crystal & symmetry & method & ρλ product along the least favorable axis [×10⁻¹⁶ Ω m²] \\
\hline
Sc5Rh2Ge5 & Immm & ML-DFT (r2SCAN) & 43.2 \\
Ba2Au5Mg5 & Amm2 & ML-DFT (r2SCAN) & 26.2 \\
RuOs2IrB6 & P3m1 & ML-DFT (r2SCAN) & 22.9 \\
CaLa$_{3}$Al$_{8}$ & P3m1 & ML-DFT (r2SCAN) & 22.2 \\
Y$_{31}$Mg$_{22}$Cu$_{8}$Pd$_{7}$ & Aea2 & ML-DFT (r2SCAN) & 40.0 \\
CaNi$_{4}$Al$_{6}$ & P$\bar{6}$m2 & ML-DFT (r2SCAN) & 21.3 \\
Ni$_{14}$PdTa & Amm2 & ML-DFT (r2SCAN) & 14.8 \\
Ta$_{8}$Sn & C2/m & ML-DFT (r2SCAN) & 18.8 \\
Sr$_{3}$ZrPd$_{4}$ & P4/mmm & ML-DFT (r2SCAN) & 40.8 \\
Y$_{2}$MgN$_{2}$ & Cmmm & ML-DFT (r2SCAN) & 56 \\
Cr2Co5Si12Ag2Pt3 & P4/nmm & ML-DFT (r2SCAN) & 89 \\
Zr$_{2}$TiAl$_{4}$Si$_{2}$ & I4/mmm & ML-DFT (r2SCAN) & 21.8 \\
Ag$_{5}$B$_{3}$Ir$_{9}$Au$_{5}$ & P$\bar{4}$m2 & ML-DFT (r2SCAN) & 40.8 \\
Ca$_{9}$Mg$_{6}$Zn$_{16}$Ga$_{12}$ & P$\bar{4}$m2 & ML-DFT (r2SCAN) & 31.0 \\
ordered BaIn$_{0.5}$Al$_{0.5}$ & P4/mmm & ML-DFT (r2SCAN) & 26.2 \\
Al$_{11}$Cr$_{3}$Ga$_{10}$Rh$_{12}$ & R3m & ML-DFT (r2SCAN) & 63 \\